Estimates, from a fitted model

Each compound, then its ML-estimated atomic volume [Å³]
Ru3C10SO10 is 16.9
Ag$_{22}$H$_{34}$F$_{12}$ZnO$_{12}$ (P-1) is 11.2
Ga$_{2}$O$_{12}$Se$_{4}$Sr is 14.1
Cu3Si16H10N7O3 is 14.5
Sr$_{0.24}$Ca$_{0.76}$FeO$_{2}$ is 13.2
ZnSeO$_{4}$·2H$_{2}$O is 10.2
AgBi2HSe3 is 24
CsNaN$_{2}$O$_{6}$ is 15.6
NbBe$_{2}$PrCa$_{2}$O$_{8}$ is 12.0
Pr2Si2In is 24
AuBi$_{2}$Ba$_{5}$ is 41
Pr3Ru2S8Br is 21
CsGe$_{2}$HO$_{5}$ is 15.7
HoCsGeS$_{4}$ is 27
Sm3In4Pt8 is 19.7
KAsH$_{3}$NO$_{3}$ is 12.5
Ba$_{2}$MnBe$_{0.2}$Zn$_{1.8}$As$_{2}$O$_{2}$ is 19.4
Rh$_{6}$Sb$_{4}$Yb is 17.6
Sr4Te3Ge3O15 is 15.4
AgSe2 is 23
CuV$_{2}$Sr$_{2}$O$_{8}$ is 14.3
PbZrCl$_{6}$ is 28
SnH$_{6}$Br$_{4}$O$_{3}$ (P2$_{1}$/c) is 16.9
SrH$_{9}$O$_{4}$F$_{3}$ is 9.2
H$_{5}$CoN$_{2}$Cl is 10.2
Rb₂NiSeSO₆ is 15.9
CaTl2Sb2O6 is 16.8
EuZn$_{0.4}$Mn$_{1.6}$Si$_{2}$ is 17.9
Ce$_{0.84}$Nd$_{0.16}$O$_{1.9}$ (Fm-3m) is 13.7
V$_{2}$K$_{3}$S$_{11}$ is 25
RbCr2RhO8 is 15.7
Ni$_{3}$Ho$_{4}$O$_{10}$ is 11.0